Formula; Space group; Case; Method; Remark; Result
Rb2YBO4; R-3m; -; ML-r²SCAN; -; electronic permittivity 3.06
TiSi2(010) [Cmcm] on a tetragonal Hf3Si2(110) substrate; -; -; ML-r2SCAN+rVV10; this method failed a lab check; work of separation 4.43 J/m²
glassy Y45Ta39S16 (at.%); -; -; ML-r²SCAN; a learned potential made the glass; static dielectric constant 17.7
Ag10Fe5In3La2O20; P21/c, no. 14; temp. 300 K; ML-r²SCAN; -; isotopically pure lattice thermal conductivity 4.7 W/(m K)
RhSi deposited on Ge(100); -; -; ML-r2SCAN with HSE06 band edges; this method failed a lab check; electron barrier 0.64 eV
cubic CuI(110) on an α-ZnAl2S4(100) substrate, fit 2; -; -; ML-r2SCAN+rVV10; this method failed a lab check; work of separation 0.43 J/m²
glassy Zr16Si20Te64 (at.%); -; -; ML-r2SCAN+rVV10; a learned potential made the glass; formation energy -0.22 eV/atom
Bi2NaRb3Fr2; R-3m, no. 166; -; ML-r2SCAN+rVV10; -; electron effective mass 0.111 m_e